These calculated values have been blurred a little, so none is exact.

For the segregation energy from bulk Si$_{0.75}$Ge$_{0.25}$ of Bi_Ge or Bi_Si at the interface between Si and the Si$_{0.75}$Ge$_{0.25}$(001) substrate (areal density 1.66 × 10¹⁴ cm⁻²) (remark: the alloy is an ordered stand-in), approximate r²SCAN yields about 0.00 eV.
The approximate r2SCAN with HSE06 band edges value of the Schottky barrier to the valence band for CdTe(110) contacted by MoN (remark: this method failed a lab check: a barrier's change between two contacts on one III–V crystal; this method failed a lab check: a barrier's change between two nitrides or other such compounds on Si or Ge) is about 0.97 eV.
We report the approximate HSE06 E$_{b}$ (positive if bound) for neutral defects for the Y$_{\mathrm{Hf}}$–V$_{\mathrm{O}}$ pair in ordered Hf$_{0.5}$Zr$_{0.5}$O$_{2}$ (Pc, #7, alloy with ordered site occupancy) as about 3.64 eV.
Using approximate r2SCAN with HSE06 band edges, we find that the Schottky barrier to the conduction band for 3C-SiC(110) contacted by TiB (remark: this method failed its lab check) is about 0.04 eV.
Here the E$_{b}$ (positive if bound) for neutral defects for the La$_{\mathrm{Zr}}$–Mg$_{\mathrm{Hf}}$ pair in ordered Hf$_{0.5}$Zr$_{0.5}$O$_{2}$ (Pc, #7, alloy with ordered site occupancy) (remark: the host may rearrange around La_Zr–Mg_Hf(0); the host may rearrange around Mg_Hf(0)) is given by approximate HSE06 as about 1.50 eV.
Density functional theory with approximate HSE06 with spin–orbit coupling puts the VBO (In$_{0.125}$Ga$_{0.875}$P relative to Al$_{0.625}$Ga$_{0.375}$As$_{0.125}$P$_{0.875}$) for a Ga$_{0.875}$In$_{0.125}$P/Al$_{0.625}$Ga$_{0.375}$As$_{0.125}$P$_{0.875}$ heterostructure on a (001) GaP substrate at about 0.23 eV.
Entry for Sb in place of As at the interface of Al0.5Ga0.5As on GaAs(001) (1.56×10¹⁴ per cm²): approximate HSE06 segregation energy from bulk Al$_{0.5}$Ga$_{0.5}$As = about -0.2 eV.
Q: What is the approximate r²SCAN upper limit on E$_{mig}$ for 3D diffusion for titanium hopping between interstitial positions in monoclinic hafnium(IV) oxide (2+ charge state) (remark: If the spin changes on the way, to 2 unpaired electrons, the barrier in r2SCAN could be as low as 2.66 eV; If the spin changes on the way, to 2 unpaired electrons, the barrier in HSE06 could be as low as 2.61 eV)? A: about 3.08 eV.
Next is the Td-WTe$_{2}$/single-layer h-BN junction, where approximate r2SCAN+rVV10 with HSE06 band edges puts the Schottky barrier to the conduction band at about 3.1 eV.
If approximate r2SCAN+rVV10 is used for Fd-3m Gd2Sn2O7(110) on Pa-3 MgTe2(110), the resulting work per unit area to separate the interface into two free surfaces is 0.6 J/m2.
